Formula; Space group; Method; Effective hole mass [m0]
Sr2ZnRhO6; #20; ML-r2SCAN; 3.18
CsInAs4; P-3m1; ML-r²SCAN+rVV10; 0.48
Al5As3Se3; #25; ML-r²SCAN+rVV10; 0.84
CuCo2O4; #141; ML-r²SCAN+U; 3.7
Sc3Pt2AuSiSb2; #1; ML-r2SCAN; 0.52
LaCo2AlO5; P21/c; ML-r²SCAN+U; 9.7
Rb3Rh2IrSe6; #12; ML-r2SCAN; 1.67
ordered In0.2Ga0.8As; #160; ML-r²SCAN+rVV10; 0.42
ordered TiBr1.5Cl1.5; #6; ML-r²SCAN+U; 5.7
Ga2GeS; #122; ML-r²SCAN+rVV10; 0.61
Rb3ScRh2O6; #12; ML-r2SCAN; 5.8
Y5LiSe8; F-43m; ML-r²SCAN+rVV10; 1.70
Sr2SbBr; P4/nmm; ML-r²SCAN+rVV10; 0.63
Cs2As2Se3S; #1; ML-r²SCAN+rVV10; 3.9
CuMgV2O7; #5; ML-r2SCAN; 11.7
K3Ca2HgF9; #164; ML-r2SCAN; 6.0
Ga3Bi3SeS6; P21212; ML-r²SCAN+rVV10; 0.98
V(PO4)F; #2; ML-r²SCAN+U; 7.2
Mg2Al2S2Se3; #164; ML-r²SCAN+rVV10; 1.90
NiSb7I12; #148; ML-r²SCAN+rVV10; 1.55
YCo2GdO2Se2; #99; ML-r2SCAN; 2.63
RbKAgO(NO3); #2; ML-r2SCAN; 2.26
Nd3MnGaS7; #173; ML-r2SCAN; 2.72
RbAgMoCl6; #163; ML-r²SCAN+U; 5.8
Ra2As2O5; #14; ML-r2SCAN; 3.20
Na2Ca3Tl2PbBr12; #174; ML-r²SCAN+rVV10; 2.70
Na3PuO4(OH)2; Fdd2; ML-r2SCAN; 16.4
PbPdCeO6; P312; ML-r2SCAN; 2.97
Na8YGa7S12O4; #5; ML-r2SCAN; 2.28
KLuCO4; #173; ML-r2SCAN; 5.5
MnMoSnO4; #74; ML-r²SCAN+U; 2.23
C2H6O6Sr; #19; ML-r2SCAN; 11.4